Estimated by a model fitted to DFT

crystal, method, interfacial work of separation [J/m2]
YSi2(11-20) (P6/mmm) deposited on Co2AlSi2(0001) (P-3m1), ML-estimated r2SCAN+rVV10, 2.45